# Output of a DFT surrogate

ML-DFT (r2SCAN) predicts that Ba5MgFe4(CO2)2(CO3)12 (space group P-1, triclinic) has a shear elastic modulus of 25 GPa.

ML-DFT (r2SCAN) gives CaPtHg (space group Imma, orthorhombic) a shear elastic modulus of 35 GPa.

ML-DFT (r2SCAN) gives Li2SiBiO5 (space group P4/nmm, tetragonal) a shear elastic modulus of 49 GPa.

ML-DFT (r2SCAN) gives K4In2O5 (space group P21/c, monoclinic) a shear elastic modulus of 19 GPa.